Surrogate-model predictions

| Crystal | Space group | Case | Theory | Remark | Result |
|---|---|---|---|---|---|
| α-quartz SiO2 | - | K atom at an interstitial site beside Re substituting for Si | ML-predicted HSE06 | - | binding energy associated with Re_Si(0) + K_i(+1) → Re_Si–K_i(+1) 0.38 eV |
| 4H-SiC | - | tantalum on the silicon site paired with an extra, interstitial nitrogen atom | estimated HSE06 | - | reaction energy gain for Ta_Si(+1) + N_i(0) → Ta_Si–N_i(+1) 0.88 eV |
| Si | Fd-3m | W on interstitial sites carrying total charge +1, diamond-cubic | ML-predicted r2SCAN | - | hopping barrier for long-range diffusion 1.66 eV |
| BN | - | +2 state of Pd interstitial, zinc-blende | ML-predicted HSE06 | - | long-range migration barrier 1.54 eV |
| crystalline InGaZnO4, with Ga and Zn ordered in rows | - | Sr on the Ga sublattice adjacent to one Al atom in place of a host Ga atom | surrogate HSE06 | shallow levels aren't counted | 0/-1 thermodynamic level (from VBM) 0.75 eV |
| wurtzite AlN | - | V_Al vacancy beside Ta on the Al site | surrogate HSE06 | shallow levels aren't counted | 0/-1 level relative to the VBM 2.03 eV |
| Hf0.5Zr0.5O2 in hafnia's polar orthorhombic form, with Hf and Zr in alternate (001) planes | - | nearest-neighbour pair of the Mg_Zr substitutional defect and Be at a site normally held by Hf | ML-predicted HSE06 | - | binding energy of the -4 complex -0.36 eV |
| fluorite CaF2 | - | complex of the Cl interstitial and a single Mg atom replacing Ca at nearest-neighbour separation | ML-estimated HSE06 | - | binding energy (positive if they attract) (Fermi level at mid-gap) 0.58 eV |
| bixbyite Sc2O3 | - | As on O's site next to a vacancy of O | surrogate HSE06 | - | binding energy with pair and constituents neutral 2.55 eV |
| GaP | - | Pt(i)^0, zinc-blende | estimated r2SCAN | - | kinetic barrier to long-range diffusion 0.69 eV |
| α-Al2O3 | - | Sc on Al's site next to Si on Al's site | ML-estimated HSE06 | - | binding energy of the complex formed via Sc_Al(0) + Si_Al(-3) → Sc_Al–Si_Al(-3) 1.18 eV |
| zinc-blende CdTe | - | Hf_i, q = +4 | estimated HSE06 | - | rate-limiting migration barrier 1.47 eV |